Estimated by a model fitted to DFT

| Compound | Space group | System | Theory | Remark | Result |
|---|---|---|---|---|---|
| 4H-SiC | - | pair made of a substitutional Ga impurity at the Si site and interstitial N | estimated DFT-HSE06 | shallow levels aren't counted | transition level ε(+1/0) measured from the VBM 0.53 eV |
| zinc-blende SiGe | F-43m | Pt on Ge's site next to Sn on Ge's site, an ordered alloy | ML-estimated DFT-HSE06 | - | pairing energy for neutral pair from neutral constituents (positive means attraction) 0.14 eV |
| θ-Al2O3 | C2/m | Hf(i) diffusion, q = +1 | estimated DFT-r2SCAN | - | migration barrier 1.44 eV |
| zinc-blende BAs | - | pair made of a substitutional In impurity at the B site and a B-site vacancy | surrogate DFT-HSE06 | - | pairing energy for In(B)^{×} + V(B)′ -> (In(B)-V(B))′ (positive means attraction) 0.87 eV |
| β-Si3N4 | P63/m | pair made of a substitutional Hf impurity at the Si site and interstitial Fe | ML-predicted DFT-HSE06 | - | pairing energy for p-type limit, E_F = E_v (positive means attraction) 0.38 eV |
| zincite (ZnO) | - | pair made of a substitutional F impurity at the O site and interstitial Fe | ML-predicted DFT-HSE06 | - | pairing energy for F(O)^{•} + Fe(i)^{••} -> (F(O)-Fe(i))^{•••} (positive means attraction) -1.11 eV |
| BN | F-43m | Co migration by the interstitial mechanism, zinc-blende, charge 0 | ML-estimated DFT-r2SCAN | - | migration barrier 0.71 eV |
| diamond cubic Si | Fd-3m | As on Si's site next to interstitial Co | ML-predicted DFT-HSE06 | - | pairing energy for n-type limit, E_F = E_c (positive means attraction) 0.22 eV |
| zinc-blende CdTe | F-43m | Br on Te's site next to interstitial Fe | ML-DFT-HSE06 | - | pairing energy for Br(Te)^{•} + Fe(i)^{•} -> (Br(Te)-Fe(i))^{••} (positive means attraction) -0.18 eV |
| Nb | Im-3m | Re migration by the vacancy mechanism, bcc, on Nb's site, paired with a vacancy of Nb | surrogate DFT-r2SCAN | - | migration barrier 1.7 eV |
| zinc-blende ZnS | F-43m | pair made of a substitutional Mo impurity at the Zn site and interstitial Ni | surrogate DFT-HSE06 | - | pairing energy for n-type limit, E_F = E_c (positive means attraction) 0.51 eV |
| α-quartz GeO2 | P3121 | pair made of a substitutional Si impurity at the Ge site and interstitial Ni | ML-DFT-HSE06 | - | pairing energy for Si(Ge)^{×} + Ni(i)^{••} -> (Si(Ge)-Ni(i))^{••} (positive means attraction) 0.02 eV |